Machine-learning estimates, not calculations

| Compound | Method | Work of separation [J/m²] |
|---|---|---|
| CuAl2(211) covered by TaAs2(20-1) | ML-predicted r2SCAN+rVV10 | 1.96 |
| MgPd(110) covered by ZrTe3(10-1) | ML-predicted r2SCAN+rVV10 | 1.55 |
| NaN3(01-12) covered by ZnTe(110) | ML-predicted r2SCAN+rVV10 | 0.23 |
| HoRh(110) covered by ZrTe5(021) | ML-predicted r2SCAN+rVV10 | 1.78 |